Compound; Symmetry; Method; Young modulus [GPa]
Ac2MgC2; P2_1/m, No. 11; ML-PBEsol; 61